formula	symmetry	method	remark	highest-frequency Γ mode without LO–TO splitting [cm-1]
BiLa₂Sb₃As₆O₂₈	P2₁/c	ML-DFT (r2SCAN)	without LO-TO splitting	957
copper iron disulfide (CuFeS₂)	P4̄m2	ML-r2SCAN+rVV10	without LO-TO splitting	355
diyttrium dioxide sulfide (Y₂O₂S)	P6₃/mmc	ML-DFT (r2SCAN)	without LO-TO splitting	528
Li₃GeO₃NH₂	P1̄	ML-DFT (r2SCAN)	without LO-TO splitting	3470
ZnBaTe₂O₇	Ama2	ML-DFT (r2SCAN)	without LO-TO splitting	763
La₃O₃S	R3̄	ML-DFT (r2SCAN)	without LO-TO splitting	434
Tm(MoO3)Br	Pnma	ML-DFT (r2SCAN)	without LO-TO splitting	804
In₃AgSb₂Te₂	P4̄m2	ML-r2SCAN+rVV10	without LO-TO splitting	180
Os₃Mo₃C	Fd3̄m	ML-DFT (r2SCAN)	without LO-TO splitting	551
MnGeO3	P21/c	ML-r2SCAN+U	without LO-TO splitting	819
GaPd₂Y₂	Immm	ML-DFT (r2SCAN)	without LO-TO splitting	192
Rb₃Ge₂H₉C₃N₄	C2	ML-DFT (r2SCAN)	without LO-TO splitting	3719